ML-r2SCAN+rVV10 predicts that Pb2NiCl6 (P21/c) has a hole eff. mass of 4.0 m₀.
ML-r2SCAN+U gives K2MnSi3O8 (P1) (remark: without LO-TO splitting) a maximum zone-center phonon frequency (no LO-TO splitting) of 1099 cm⁻¹.
ML-HSE06 predicts that the (210) surface of Mg5Be6Cd4P10 (P-4m2) (from the bulk band edges) has an E_vac − E_VBM of 4.72 eV.
ML-r2SCAN with HSE06's shift predicts that SiAlMgBOxNy glass (Si:Al:Mg:B = 41:27:22:10, O:N = 62:38) (remark: a learned potential made the glass; this method failed a lab check) has an estimated Tauc band gap of 5.08 eV.
an ML model of a dielectric-dependent hybrid with spin–orbit coupling predicts that the Y0.5Bi0.5Al0.5Lu0.5O3/LaAl0.5Sc0.5O3 heterojunction (substrate: Ba0.5Pb0.5TiO3(001)) (remark: this method failed a lab check) has a conduction band lineup (LaAl0.5Sc0.5O3 measured from Y0.5Bi0.5Al0.5Lu0.5O3) of 1.23 eV.
ML-r2SCAN gives BaRa2Sr3Hf3Ti3O18 (Pc) a static relative permittivity of 75.
ML-r2SCAN+rVV10 with HSE06 band edges gives the Ag2BaSnSe4 (001) [I222]/InSb (111)A [F-43m] heterojunction a valence band lineup (Ag2BaSnSe4 measured from InSb) of 0.05 eV.
ML-HSE06 predicts that the (210) surface of CaMg2Al2AgTeF11 (P4/nmm) (from the bulk band edges) has an E_vac − E_VBM of 6.34 eV.